Values estimated by a neural network for known or invented materials

amorphous TaGdO4 on 4H-SiC
functional: ML-r2SCAN with hybrid band edges
remark: a learned potential made the glass; this method failed a lab check
CBO (TaGdO₄ relative to 4H-SiC): 0.27 eV

non-crystalline Se₀.₃₈Te₀.₃₂Ge₀.₂Ga₀.₁
functional: ML-r2SCAN+D3
remark: a learned potential made the glass
energy of formation: -0.16 eV/atom

NiAl on ZnO(000-1)
functional: ML-r2SCAN with HSE06 band edges
remark: this method failed a lab check
Schottky barrier Φn: -0.03 eV

Zn2GaPN4 (I-4), at 300 K
functional: ML-r²SCAN
isotopically pure κph: 47 W m-1 K-1